Learned estimates of DFT results for known or invented materials:

ML-r2SCAN with hybrid band edges run on amorphous La0.8N0.2O1.7/GaN insulator-semiconductor interface (remark: a learned potential made the glass; this method failed a lab check) finished: electron tunneling barrier = 1.6 eV
ML-r2SCAN with hybrid band edges run on amorphous Al0.8Si0.2O1.6/Ge insulator-semiconductor interface (remark: a learned potential made the glass; this method failed a lab check) finished: electron tunneling barrier = 3.2 eV
ML-r2SCAN with hybrid band edges run on amorphous Er0.6Hf0.4O1.46N0.16/4H-SiC insulator-semiconductor interface (remark: a learned potential made the glass; this method failed a lab check; 4f levels left out) finished: electron tunneling barrier = 0.3 eV
ML-r2SCAN with hybrid band edges run on amorphous AlNbO4/monolayer MoSe2 insulator-semiconductor interface (remark: a learned potential made the glass; this method failed a lab check) finished: electron tunneling barrier = 0.5 eV
ML-r2SCAN with hybrid band edges run on amorphous In0.5Ta0.5Te1.71N0.19 on 4H-SiC (remark: a learned potential made the glass; this method failed a lab check) finished: electron tunneling barrier = 0.3 eV
ML-r2SCAN with hybrid band edges run on amorphous Nb0.8Ca0.2O2.2/monolayer MoS2 insulator-semiconductor interface (remark: a learned potential made the glass; this method failed a lab check) finished: electron tunneling barrier = 0.9 eV
ML-r2SCAN with hybrid band edges run on amorphous Al0.9Lu0.1O1.29N0.14 on GaN (remark: a learned potential made the glass; this method failed a lab check) finished: electron tunneling barrier = 2.2 eV
ML-r2SCAN with hybrid band edges run on amorphous Al0.5B0.5S0.33N0.78/4H-SiC insulator-semiconductor interface (remark: a learned potential made the glass; this method failed a lab check) finished: electron tunneling barrier = 1.2 eV
ML-r2SCAN with hybrid band edges run on amorphous Sc2Sr2O5/GaN insulator-semiconductor interface (remark: a learned potential made the glass; this method failed a lab check) finished: electron tunneling barrier = 1.7 eV
ML-r2SCAN with hybrid band edges run on amorphous Y0.7Sc0.3O1.09N0.27/monolayer WSe2 insulator-semiconductor interface (remark: a learned potential made the glass; this method failed a lab check) finished: electron tunneling barrier = 2.5 eV
ML-r2SCAN with hybrid band edges run on amorphous TiN0.52O1.22/InSb insulator-semiconductor interface (remark: a learned potential made the glass; this method failed a lab check) finished: electron tunneling barrier = 1.4 eV
ML-r2SCAN with hybrid band edges run on amorphous Ca0.6Ta0.4O1.6/InAs insulator-semiconductor interface (remark: a learned potential made the glass; this method failed a lab check) finished: electron tunneling barrier = 3.4 eV